Estimates, from a fitted model

For each compound: ML-estimated longitudinal sound velocity [km s⁻¹]; ML-estimated melting temperature [K]; ML-estimated bulk modulus [GPa]; ML-estimated mean atomic volume [Å³/atom]
FeMnV<sub>2</sub>O<sub>8</sub> = 6.3, 1381, 90, 12.91
Mg3Ga0.1Al1.9Si3O12 = 9.1, 1911, 170, 9.36
LuNi<sub>0.9</sub>SbCo<sub>0.1</sub> = 4.46, 1704, 110, 20.0
V5P3 = 7.5, 2137, 190, 12.92
PtHfO<sub>4</sub> = 5.7, 2064, 240, 11.43
BaBeH4O4 = 4.60, 898, 40, 10.16
NdCo1.71As1.9Ge0.1 = 4.74, 1608, 90, 16.85
ScSb2H6Br3 = 2.66, 485, 13, 20.2
MgNa<sub>5</sub>HO<sub>4</sub> (Pnma, orthorhombic) = 5.7, 1061, 46, 12.99
YP<sub>5</sub>Ni = 6.8, 1396, 110, 16.80
Rb<sub>0.75</sub>Cs<sub>0.25</sub>Cl = 2.94, 926, 17, 36.2
Mn<sub>0.01</sub>Mg<sub>0.99</sub>CdGe<sub>2</sub>P<sub>4</sub> = 5.5, 1128, 76, 22.1
Mo<sub>0.7</sub>Mn<sub>0.3</sub> = 5.8, 2020, 230, 14.56
Cu0.23Ag0.77InTe2 = 3.25, 1000, 37, 32.0
CuAl<sub>5</sub>Se<sub>8</sub> = 4.19, 1454, 49, 23.5
AgV<sub>2</sub>Ge = 5.1, 1540, 140, 14.76
Re<sub>2</sub>NbS<sub>4</sub> = 4.41, 1674, 90, 17.71
CrPTe<sub>3</sub> = 3.01, 945, 32, 26.5
Sb<sub>0.9</sub>As<sub>0.1</sub> = 3.31, 784, 41, 29.3
Mg<sub>2.99</sub>Y<sub>0.01</sub>As<sub>1.5</sub>Tl<sub>0.5</sub> = 4.47, 1277, 50, 23.0
LuNi0.96Rh0.04Sb = 4.46, 1775, 110, 20.0
Sc<sub>3</sub>SB<sub>7</sub> = 10.4, 2599, 180, 10.03
Ni<sub>2</sub>TiZnAs<sub>2</sub> = 5.2, 1258, 120, 14.55
Sc6CdS2 = 5.8, 1785, 78, 20.8
PtK<sub>4</sub>O<sub>4</sub> = 3.81, 1062, 37, 18.81
La0.77Ru0.23Cu1.25As2 = 4.50, 1397, 90, 19.27
PdCl4 = 2.84, 386, 16, 24.2
IrAlTa<sub>3</sub>C = 5.2, 2341, 260, 14.51
Zn<sub>10</sub>Y<sub>3</sub>Cs<sub>4</sub>P<sub>11</sub> = 4.33, 1558, 46, 23.1
Al0.2Cu2Ge0.8S3 = 5.1, 1168, 80, 18.50
Rb<sub>2</sub>HfB<sub>2</sub>S<sub>6</sub> = 3.51, 1108, 23, 24.0
Ba<sub>0.42</sub>Ni<sub>4</sub>Sb<sub>2.42</sub>Sn<sub>9.58</sub> (Im-3, cubic) = 4.17, 992, 90, 22.2